# Values estimated by a neural network for materials that may not exist (not first-principles results)

[ML-r2SCANh] Ca2WO5 (Pnma) (remark: without LO-TO splitting): highest optical phonon frequency at Γ = 915 cm^-1
[ML-PBE0] Ba3CuLa8F32 (P1, No. 1) (remark: without LO-TO splitting): highest optical phonon frequency at Γ = 486 cm^-1